Values estimated by a neural network for possibly hypothetical materials.

* Cu(001)/AlF₃(10−10) interface: ML-r2SCAN+rVV10 with HSE06 band edges n-SBH 2.31 eV
* In(101) on LiF(110) (rock salt structure): ML-r2SCAN+rVV10 with HSE06 band edges n-SBH 5.70 eV
* Pd(111)/MgO(110) interface: ML-r2SCAN+rVV10 with HSE06 band edges n-SBH 3.62 eV
* CuPd(110)/LiF(110) interface: ML-r2SCAN+rVV10 with HSE06 band edges n-SBH 6.25 eV
* RuAl(110) on NaTaO3(001) (orthorhombic perovskite structure): ML-r2SCAN+rVV10 with HSE06 band edges n-SBH 0.34 eV
* Ru(0001) on SnO2(101) (rutile structure): ML-r2SCAN+rVV10 with HSE06 band edges n-SBH 0.18 eV
* CuZn(110)/LaScO₃(010) interface: ML-r2SCAN+rVV10 with HSE06 band edges n-SBH 3.01 eV
* TiAl(101)/Sn-ended SrSnO₃(010) interface: ML-r2SCAN+rVV10 with HSE06 band edges n-SBH 0.09 eV
* Al(001)/Li₂O(111) interface: ML-r2SCAN+rVV10 with HSE06 band edges n-SBH 5.00 eV
* Ta(110)/Si₂N₂O(010) interface: ML-r2SCAN+rVV10 with HSE06 band edges n-SBH 3.69 eV
* Pt(001) on AlPO4(10−12) (berlinite structure): ML-r2SCAN+rVV10 with HSE06 band edges n-SBH 3.66 eV
* CuPd(110)/CaZrO₃(001) interface: ML-r2SCAN+rVV10 with HSE06 band edges n-SBH 2.34 eV
* Ru(0001)/HfSiO₄(100) interface: ML-r2SCAN+rVV10 with HSE06 band edges n-SBH 2.89 eV
* La(111)/YF₃(001) interface: ML-r2SCAN+rVV10 with HSE06 band edges n-SBH 2.69 eV
* Na(110)/MgWO₄(010) interface: ML-r2SCAN+rVV10 with HSE06 band edges n-SBH 0.29 eV
* Ni(111)/LaScO₃(001) interface: ML-r2SCAN+rVV10 with HSE06 band edges n-SBH 2.46 eV